ML-r²SCAN with HSE06 band edges gives an O_P center in MgK4P14 (space group No. 2) (under the most favorable growth conditions for the defect) (remark: further charges may be stable) an E_f(q = +1, E_F = E_VBM) of 0.87 eV. ML-r²SCAN+rVV10 with HSE06 band edges gives an In_H center in GeS3H2 (space group No. 44) (under the most favorable growth conditions for the defect) (remark: further charges may be stable) an E_f(q = +1, E_F = E_VBM) of 0.59 eV. ML-r²SCAN+rVV10 with HSE06 band edges gives a Nd_Ga center in ordered In0.5Ga0.5As (space group No. 115) (under the most favorable growth conditions for the defect) (remark: further charges may be stable) an E_f(q = +1, E_F = E_VBM) of 2.61 eV. ML-r²SCAN with HSE06 band edges predicts that interstitial H in Sr2SiO4 (space group Pna21) (in the growth that favours it most) (remark: further charges may be stable) has an E_f(q = +1, E_F = E_VBM) of -1.98 eV. ML-r²SCAN with HSE06 band edges gives an Y_Sr center in PbSrCl6 (space group No. 148) (under the most favorable growth conditions for the defect) (remark: further charges may be stable) an E_f(q = +1, E_F = E_VBM) of -1.61 eV. ML-r²SCAN with HSE06 band edges gives a Cl_O center in SrZr4P6O24 (space group No. 148) (under the most favorable growth conditions for the defect) (remark: further charges may be stable) an E_f(q = +1, E_F = E_VBM) of -2.23 eV. ML-r²SCAN with HSE06 band edges gives a H_i center in CaAlO4B (space group No. 37) (under the most favorable growth conditions for the defect) (remark: further charges may be stable) an E_f(q = +1, E_F = E_VBM) of -2.11 eV. ML-r²SCAN with HSE06 band edges gives Mg on Cu's site in CuRhO2 (space group R-3m) (in the growth that favours it most) (remark: further charges may be stable) an E_f(q = +1, E_F = E_VBM) of 1.17 eV. ML-r²SCAN with HSE06 band edges gives a Se_O center in ScBO2Se (space group No. 36) (under the most favorable growth conditions for the defect) (remark: further charges may be stable) an E_f(q = +1, E_F = E_VBM) of 0.98 eV. ML-r²SCAN with HSE06 band edges predicts that Sn on Bi's site in Bi25CrO39 (space group Pnnm) (in the growth that favours it most) (remark: further charges may be stable) has an E_f(q = +1, E_F = E_VBM) of -0.06 eV. ML-r²SCAN with HSE06 band edges gives the vanadium self-interstitial in V2Cd2O7 (space group No. 14) (under the most favorable growth conditions for the defect) (remark: further charges may be stable) an E_f(q = +1, E_F = E_VBM) of -0.56 eV. ML-r²SCAN+rVV10 with HSE06 band edges predicts that a Va_Au center in AuKS (space group No. 63) (under the most favorable growth conditions for the defect) (remark: further charges may be stable) has an E_f(q = +1, E_F = E_VBM) of 1.04 eV. ML-r²SCAN+rVV10 with HSE06 band edges predicts that a Fe_Al center in AlZnSbTe (space group No. 160) (under the most favorable growth conditions for the defect) (remark: further charges may be stable) has an E_f(q = +1, E_F = E_VBM) of 1.64 eV. ML-r²SCAN with HSE06 band edges gives a H_i center in Mg8B5N10I (space group No. 74) (under the most favorable growth conditions for the defect) (remark: further charges may be stable) an E_f(q = +1, E_F = E_VBM) of -0.95 eV. ML-r²SCAN with HSE06 band edges gives a Mg_Y center in AlY3Se6 (space group No. 36) (under the most favorable growth conditions for the defect) (remark: further charges may be stable) an E_f(q = +1, E_F = E_VBM) of 0.76 eV. ML-r²SCAN with HSE06 band edges predicts that a Ba_Cs center in Ti2YCsO6 (space group No. 123) (under the most favorable growth conditions for the defect) (remark: further charges may be stable) has an E_f(q = +1, E_F = E_VBM) of -3.19 eV. ML-r²SCAN with HSE06 band edges gives a F_Se center in Zn3SeS2 (space group No. 9) (under the most favorable growth conditions for the defect) (remark: further charges may be stable) an E_f(q = +1, E_F = E_VBM) of -0.39 eV. ML-r²SCAN with HSE06 band edges predicts that a Va_Y center in Y2PbO4 (space group No. 227) (under the most favorable growth conditions for the defect) (remark: further charges may be stable) has an E_f(q = +1, E_F = E_VBM) of 4.02 eV. ML-r²SCAN+rVV10 with HSE06 band edges gives an Al_Be center in Cu3Zn3BePSe8 (space group No. 6) (under the most favorable growth conditions for the defect) (remark: further charges may be stable) an E_f(q = +1, E_F = E_VBM) of -0.05 eV. ML-r²SCAN with HSE06 band edges predicts that a Sr_Ag center in Ga2Zn3CdAg2S8 (space group No. 1) (under the most favorable growth conditions for the defect) (remark: further charges may be stable) has an E_f(q = +1, E_F = E_VBM) of 0.04 eV. ML-r²SCAN+rVV10 with HSE06 band edges gives a P_Se center in CuGa4AlY2Se11 (space group No. 123) (under the most favorable growth conditions for the defect) (remark: further charges may be stable) an E_f(q = +1, E_F = E_VBM) of 1.29 eV. ML-r²SCAN+rVV10 with HSE06 band edges gives N on S's site in SrS (space group Fm-3m) (in the growth that favours it most) (remark: further charges may be stable) an E_f(q = +1, E_F = E_VBM) of 0.81 eV. ML-r²SCAN with HSE06 band edges predicts that N on O's site in AlSbO4 (space group C2/m) (in the growth that favours it most) (remark: further charges may be stable) has an E_f(q = +1, E_F = E_VBM) of 2.84 eV. ML-r²SCAN with HSE06 band edges gives a Pd_F center in PtZnF6 (space group No. 148) (under the most favorable growth conditions for the defect) (remark: further charges may be stable) an E_f(q = +1, E_F = E_VBM) of 0.77 eV. ML-r²SCAN with HSE06 band edges predicts that a Se_Cs center in Cs2SeO3 (space group No. 147) (under the most favorable growth conditions for the defect) (remark: further charges may be stable) has an E_f(q = +1, E_F = E_VBM) of -0.35 eV. ML-r²SCAN+rVV10 with HSE06 band edges predicts that a Na_Ga center in GaNa3K6As4 (space group No. 194) (under the most favorable growth conditions for the defect) (remark: further charges may be stable) has an E_f(q = +1, E_F = E_VBM) of 1.29 eV. ML-r²SCAN with HSE06 band edges predicts that a Te_Sb center in Ir3Ta2MgSb3 (space group No. 9) (under the most favorable growth conditions for the defect) (remark: further charges may be stable) has an E_f(q = +1, E_F = E_VBM) of 0.37 eV. ML-r²SCAN with HSE06 band edges gives interstitial H in Cu3VS4 (space group P-43m) (in the growth that favours it most) (remark: further charges may be stable) an E_f(q = +1, E_F = E_VBM) of 0.98 eV. ML-r²SCAN with HSE06 band edges gives Li on Ca's site in Ca3Al2Si3O12 (space group Ia-3d) (in the growth that favours it most) (remark: further charges may be stable) an E_f(q = +1, E_F = E_VBM) of 1.99 eV. ML-r²SCAN with HSE06 band edges predicts that an Ag_F center in ZnFr2F4 (space group No. 139) (under the most favorable growth conditions for the defect) (remark: further charges may be stable) has an E_f(q = +1, E_F = E_VBM) of -0.56 eV. ML-r²SCAN with HSE06 band edges predicts that a F_S center in GaCdAsS (space group No. 29) (under the most favorable growth conditions for the defect) (remark: further charges may be stable) has an E_f(q = +1, E_F = E_VBM) of 0.03 eV.